Al0.6875Ga0.3125P/In0.625Al0.25Ga0.125As0.1875P0.8125 on ZnSe(001) by ML-HSE06 + SOC (remark: this method failed a lab check) => electron barrier from the first layer into the second 0.29 eV
MgBi2SnO6 (space group R3), temperature: 300 K by ML-r2SCAN => isotopically pure lattice thermal conductivity 3.09 W/(m K)
a-Ga21Ge8Te37Se10S24 by ML-r2SCAN+D3 (remark: a learned potential made the glass) => formation energy -0.29 eV/atom
Al0.5625Ga0.4375P/GaAs0.75P0.25 on In0.0625Al0.9375P(001) by ML-HSE06 + SOC (remark: this method failed a lab check) => hole barrier from the first layer into the second -0.84 eV
LuLiS2(001) surface (space group P212121), from the bulk band edges by ML-r2SCAN => ionization potential 6.06 eV
MoMnPt4 (space group P4/mmm) by ML-r2SCAN => shear modulus 102 GPa
BaNiOTe (space group P63mc), temperature: 300 K by ML-r2SCAN+rVV10 => isotopically pure lattice thermal conductivity 4.6 W/(m K)
a-(Al2O3)0.258(HfO2)0.34(BaO)0.226(SrO)0.176 by ML-r2SCAN+rVV10 (remark: a learned potential made the glass) => formation energy -3.41 eV/atom
Ca5RhCu4 (space group Cm) by ML-r2SCAN => bulk modulus 37.8 GPa
Sr3Au2Al9 (space group Immm) by ML-r2SCAN => bulk modulus 63 GPa
ScTiPd6(211) surface (space group P4/mmm) by ML-r2SCAN => work function 4.41 eV
orthorhombic Zn2SnO4(001) [spinel (100)]/cubic RbF(100) by ML-r2SCAN+rVV10 with HSE06 band edges => valence offset (film less substrate) 2.82 eV